Surrogate-model predictions

compound, space group, case, theory, remark, result
wurtzite GaN, -, O on N's site next to interstitial Li, ML-HSE06, shallow levels aren't counted, E(+2/0) − E_VBM 3.09 eV
wurtzite AlN, -, W on the Al sublattice paired with Ca at a site normally held by Al at nearest-neighbour distance, estimated HSE06, shallow levels aren't counted, energy of the 0/-1 transition above the valence band top 4.39 eV
monoclinic HfO2, P21/c, lutetium in place of one hafnium atom beside lithium substituting for hafnium, estimated HSE06, shallow levels aren't counted, transition level for +1/0 relative to the VBM 0.51 eV
"Hf0.5Zr0.5O2 in hafnia's polar orthorhombic form, with Hf and Zr in alternate (001) planes", -, lanthanum at a zirconium site next to an oxygen interstitial, ML-estimated HSE06, shallow levels aren't counted, +1/-1 charge-state transition energy above the VBM 1.19 eV
3C-SiC, -, O in place of one Si atom paired with Te replacing a Si atom, estimated HSE06, shallow levels aren't counted, (+1/0) level measured from the valence band maximum 2.11 eV
monoclinic ZrO2, -, S_O-Sr_Zr complex, surrogate HSE06, shallow levels aren't counted, +4/+2 charge-state transition energy above the VBM 1.52 eV
α-quartz SiO2, -, Si_O substitutional defect immediately neighbouring a single F interstitial, estimated HSE06, shallow levels aren't counted, +2/+1 level relative to the VBM 1.37 eV
α-aluminum oxide, "R-3c, No. 167", H interstitial adjacent to a vanadium interstitial, ML-estimated HSE06 hybrid DFT, shallow levels aren't counted, (+3/+2) triple donor level above the valence band 3.4 eV
β-Ga2O3, C2/m, nearest-neighbor pair of W substituting for Ga and Si at a Ga site, surrogate HSE06, shallow levels aren't counted, +4/+3 charge-state transition energy above the VBM 1.56 eV
InGaZnO4, P2/m, "Cr_i defect adjacent to a single O interstitial, an ordered alloy", ML-predicted HSE06, shallow levels aren't counted, location of ε(+1/0) above the valence band edge 2.4 eV
bixbyite In2O3, -, K_i defect adjacent to As occupying one O site, surrogate HSE06, shallow levels aren't counted, transition level above valence band (+6/+4) 0.89 eV